A fitted model's guesses for materials that may not exist (not calculations).

ScNi4Al (F-43m) / ML-r²SCAN / plasma frequency 3.5 eV